Neural-network predictions for known or invented materials

When lithium trisilicate (space group C2/c) is calculated with ML-r2SCAN+SOC, the coefficient α of the linear-in-k spin splitting in the conduction band is 0.000 eV Å.
We ran ML-r2SCAN+SOC on C₁₂H₁₈Bi₂O₂ (space group P2₁/c) and found that its coefficient α of the linear-in-k spin splitting in the conduction band is 0.000 eV Å.
We ran ML-r2SCAN+SOC on double perovskite Ca₂O₆ScTa and found that its coefficient α of the linear-in-k spin splitting in the conduction band is 0.000 eV Å.
We ran ML-r2SCAN+SOC on BaNaScTe₃ (space group Cmcm) and found that its coefficient α of the linear-in-k spin splitting in the conduction band is 0.000 eV Å.
We ran ML-r2SCAN+SOC on cobalt ultraphosphate (space group P2₁/c) and found that its coefficient α of the linear-in-k spin splitting in the conduction band is 0.000 eV Å.
When C₁₄H₁₄Cl₂N₄Pb (space group P2/c) is calculated with ML-r2SCAN+SOC, the coefficient α of the linear-in-k spin splitting in the conduction band is 0.000 eV Å.
We ran ML-r2SCAN+SOC on PbSnS4 (space group Pnma) and found that its coefficient α of the linear-in-k spin splitting in the conduction band is 0.000 eV Å.
When Fr₂I₆Ti (space group Fm-3m) is calculated with ML-r2SCAN+SOC, the coefficient α of the linear-in-k spin splitting in the conduction band is 0.000 eV Å.